Machine-learning estimates, not calculations

Crystal & Symmetry & System & Functional & Remark & Result \\
\hline
h-BN & - & single K atom replacing B next to a single Li atom replacing B & ML-estimated HSE06 & shallow levels aren't counted & -2/-4 ionization level above the VBM 4.19 eV \\
w-AlN & - & P substituting for Al adjacent to one P atom in place of a host Al atom & ML-HSE06 & - & binding energy with the Fermi level at mid-gap -1.3 eV \\
monoclinic HfO2 & P21/c & complex of Ag replacing a Hf atom and As substituting for Hf & estimated HSE06 & shallow levels aren't counted & location of ε(+1/0) above the valence band edge 0.68 eV \\
rutile GeO2 & - & bromine replacing an oxygen atom next to a Fe_Ge substitution & estimated HSE06 & - & binding energy for Br_O(+1) + Fe_Ge(-1) → Br_O–Fe_Ge(0) 0.75 eV \\
diamond cubic Si & Fd-3m & S-on-Si substitution adjacent to Pd on the Si sublattice & surrogate HSE06 & shallow levels aren't counted & energy of the +1/0 transition below the conduction band bottom 0.47 eV \\
zinc-blende InP & - & Sc_In substitutional defect as a nearest neighbour of Ti substituting for In & surrogate HSE06 & shallow levels aren't counted & position of the +1/0 level above the VBM 1.04 eV \\
monoclinic Ga2O3 & - & Fe substituting for Ga paired with a K atom occupying a Ga site & surrogate HSE06 & - & E_B (neutral) 0.43 eV \\
beta-SiC & - & complex of Be substituting for C and a H interstitial & estimated HSE06 & - & binding energy (positive if they attract) (Be_C(-1) + H_i(+1) → Be_C–H_i(0)) 2.08 eV \\
α-quartz SiO2 & - & Nb in place of one Si atom beside substitutional As on the Si sublattice & estimated HSE06 & - & association energy for As_Si(-1) + Nb_Si(+1) → As_Si–Nb_Si(0) 2.24 eV \\
orthorhombic Si2N2O & - & nearest-neighbour pair of O at a site normally held by N and the Ti_Si substitutional defect & ML-estimated HSE06 & shallow levels aren't counted & E(0/-1) − E_VBM 4.68 eV \\
α-Al2O3 & - & Mo on the Al sublattice as a nearest neighbour of Ca substituting for Al & ML-estimated HSE06 & - & energy gain upon Ca_Al(-1) + Mo_Al(+2) → Ca_Al–Mo_Al(+1) 1.08 eV \\
rock-salt MgO & - & V_Mg-Mn_i pair & ML-HSE06 & - & fixed-charge binding energy for v_Mg(-2) + Mn_i(+1) → v_Mg–Mn_i(-1) 2.37 eV \\